# Properties predicted by machine learning for known or invented materials (not simulated directly)

Y6MgAl3Zn3In5Ga (Cmm2) by ML-DFT-r2SCAN => electrical resistivity at 300 K 35.4 micro-ohm cm
cubic PtTe<sub>3</sub> (Ia-3d, #230) by ML-PBEsol + spin-orbit coupling => electrical resistivity at 300 K 24.6 micro-ohm cm